Output of a DFT surrogate for real and hypothetical materials (not calculations).

Within ML-HSE06 + SOC, AlAsSb (Sb fraction 0.8125)/In0.4375Al0.1875Ga0.375As0.4375Sb0.5625, strained to InAs (110) is found to have an estimated bandgap of AlAs0.1875Sb0.8125 of 1.50 eV.
Within ML-HSE06 + SOC, GaAs/Zn0.125Mg0.875S on GaAs(001) is found to have an estimated bandgap of GaAs of 1.33 eV.
GaAsP (P fraction 0.875)/InAlP (In fraction 0.0625), strained to GaAs (001) was studied in ML-HSE06 + SOC, where its estimated bandgap of GaAs0.125P0.875 equals 1.59 eV.
Within ML-HSE06 + SOC, In0.375Ga0.625As/In0.4375Ga0.5625P on InP(001) is found to have an estimated bandgap of In0.375Ga0.625As of 0.60 eV.
InGaAs (In fraction 0.4375)/AlAsSb (Sb fraction 0.6875), strained to Ge (110) was studied in ML-HSE06 + SOC, where its estimated bandgap of In0.4375Ga0.5625As equals 0.81 eV.
Within ML-HSE06 + SOC, SiGe (Ge fraction 0.4375)/SiGe (Ge fraction 0.5), strained to Si0.25Ge0.75 (001) is found to have an estimated bandgap of Si0.5625Ge0.4375 of 0.79 eV.
Within ML-HSE06 + SOC, AlAs/Al0.5Ga0.5As on GaP(001) is found to have an estimated bandgap of AlAs of 1.59 eV.
Within ML-HSE06 + SOC, ZnCdSe (Zn fraction 0.375)/ZnMgSe (Zn fraction 0.1875), strained to InP (001) is found to have an estimated bandgap of Zn0.375Cd0.625Se of 1.63 eV.